GaN channel with a Zr0.9Lu0.1O1.95 dielectric by ML-r²SCAN with hybrid band edges (remark: a learned potential made the glass; this method failed a lab check) -> electron injection barrier 1.33 eV
interface of AlGaAs (Al fraction 0.0625) with ZnSe grown on AlAs0.875P0.125(001) by ML-HSE06 with spin–orbit coupling (remark: this method failed a lab check) -> ΔEc (ZnSe relative to Al0.0625Ga0.9375As) 0.05 eV
ZnTiO3 (10−14) with a CuPd (110) overlayer by ML-r²SCAN+rVV10 with HSE06 band edges -> barrier height ΦBn 1.66 eV
As3ZrO6 (space group #29) by ML-r²SCAN+U -> predicted E_gap 1.86 eV